Estimates from a network trained on simulations for possibly hypothetical materials (not simulated directly):

- Cu2GeHgS4 [Pmn21], Cu_Hg–Hg_Cu double antisite, charge: 0: ML-r2SCAN meta-GGA energy cost of swapping two nearby atoms 0.32 eV
- (Zr,Li)O_x-inserted amorphous SiO2/HfO2 (inserted cations: 75% Zr, 25% Li): ML-r2SCAN meta-GGA (remark: a learned potential made the glass; this method failed a lab check; the HfO2 is largely crystalline) shift in threshold voltage -0.362 V